GaAs₀.₁₈₇₅P₀.₃₁₂₅Sb₀.₅/Hg₀.₁₂₅Mg₀.₈₇₅S heterojunction on a (110) Zn₀.₄₃₇₅Mg₀.₅₆₂₅S substrate
functional: ML-HSE06 + SOC
remark: this method failed a lab check
barrier height for electrons going from GaAs₀.₁₈₇₅P₀.₃₁₂₅Sb₀.₅ to Hg₀.₁₂₅Mg₀.₈₇₅S: 0.1 eV